Learned estimates of DFT results for known or invented materials

[an ML model of the study of a defect (r²SCAN, against HSE06's band edges)] rankinite (Ca3Si2O7), Pt interstitial (Pt_{i}) (remark: further charges may be stable): defect's formation energy in mid-gap, under the growth that favours it = 3.73 eV
[ML-r²SCAN+rVV10] AuIn2(111)/ML WSSe (Se side down): unrelaxed work of separation = 0.39 J/m²